Properties predicted by machine learning for materials that may not exist (not calculations).

ML-r2SCAN+rVV10 run on a-Ca18.1Si12.7B10.3O58.9 (remark: a learned potential made the glass) finished: mass per unit volume = 2.69 g/cm³
ML-r2SCAN+rVV10 run on a-AsTeS (atomic ratio As:Te:S = 11:61:28) (remark: a learned potential made the glass) finished: mass per unit volume = 4.88 g/cm³
ML-r2SCAN+rVV10 run on a-AsTeSe (atomic ratio As:Te:Se = 38:39:23) (remark: a learned potential made the glass) finished: mass per unit volume = 5.07 g/cm³
ML-r2SCAN+rVV10 run on a-Zn26.1Si16O58 (remark: a learned potential made the glass) finished: mass per unit volume = 4.06 g/cm³
ML-r2SCAN+rVV10 run on a-La26.5Mg16.9O56.6 (remark: a learned potential made the glass) finished: mass per unit volume = 5.41 g/cm³
ML-r2SCAN+rVV10 run on amorphous Al69Si24Y7 oxide (remark: a learned potential made the glass) finished: mass per unit volume = 3.11 g/cm³
ML-r2SCAN+rVV10 run on amorphous Ge32Ta32Sb21Nb15 oxide (remark: a learned potential made the glass) finished: mass per unit volume = 5.49 g/cm³
ML-r2SCAN+rVV10 run on a-Zn40.8Si6.1O53.1 (remark: a learned potential made the glass) finished: mass per unit volume = 5.02 g/cm³
ML-r2SCAN+rVV10 run on a-Ti23.6Si7.4Sc2.7O66.2 (remark: a learned potential made the glass) finished: mass per unit volume = 3.49 g/cm³
ML-r2SCAN meta-GGA run on CoHfNi metallic glass (atomic ratio Co:Hf:Ni = 70:21:9) (remark: a learned potential made the glass) finished: mass per unit volume = 10.87 g/cm³
ML-r2SCAN meta-GGA run on Mo7Si3 metallic glass (remark: a learned potential made the glass) finished: mass per unit volume = 8.38 g/cm³
ML-r2SCAN+rVV10 run on a-Si35.8Ba3.9Sr3.4O13.1N43.8 (remark: a learned potential made the glass) finished: mass per unit volume = 3.39 g/cm³